Estimates, from a fitted model

Columns: ML-estimated atomic volume Ω [Å³]; ML-estimated Debye temperature [K]; ML-estimated highest zone-centre phonon frequency [cm-1]; ML-estimated energy of formation [eV/atom]
SmMn (Pm$\bar{3}$m) | 23 212 165 -0.03
KSnAgP$_2$S$_8$ | 24 214 582 -0.58
Na$_{10}$SiAg$_2$Sn$_4$S$_{16}$ | 24 221 495 -0.92
TiCd2As12 | 23 254 302 -0.16
MnNi$_2$TeO$_7$ | 10.2 528 735 -1.44
SrBi (Fm-3m) | 37 152 114 -0.95
MnN4O4Cl3 | 18.3 194 1617 -0.37
I$_{0.02}$Ru$_{0.98}$S$_{1.92}$ | 14.8 536 457 -0.69
SrSc$_3$CrH$_5$O$_{11}$ | 10.9 455 2159 -2.44
C$_8$H$_5$Cl$_2$IN$_3$O | 14.0 199 3472 0.01
LuSnC | 18.3 269 684 -0.39
InBr$_3$Ti$_3$O$_6$ | 18.6 277 852 -2.51
Mn$_2$Ta$_9$Ge$_8$ | 15.9 346 315 -0.36
Li2Ca6CoCuN6 | 15.4 450 793 -0.83
Fe2Ga9HO24Si4 | 10.7 554 1322 -2.38
MgCoBr4 | 27 167 309 -1.19
ZrP2Se6 | 27 158 510 -0.61
VCo2HO5 | 10.9 419 1920 -1.71
Sr$_3$P$_3$IO$_{10}$ | 15.5 377 1138 -2.99
H$_{16}$PtAu$_2$S$_8$O$_8$ | 12.7 220 2589 -0.56
GaScS3 (Pnma) | 22 303 415 -1.55
K2MnH9C3Cl3O2 (Pca21) | 13.6 264 2702 -0.86
LaScSiO5 | 13.0 503 982 -3.70
SnIF | 27 131 291 -1.39
CdBiSe2Cl | 26 174 219 -0.68
Tb$_2$MoN$_2$ | 15.4 368 553 -1.30
PClOF8 | 14.1 193 1275 -1.77
Ga$_3$RhO (Pm$\bar{3}$m) | 14.4 287 384 -0.91
SrAl2Zn2N4 | 12.1 539 794 -1.00
Na$_2$MnSi$_2$S$_6$ | 22 281 583 -1.10
Sr$_2$TbBiO$_6$ | 14.9 388 668 -2.70
Hf$_6$Al$_{16}$Te$_7$ | 21 272 362 -0.50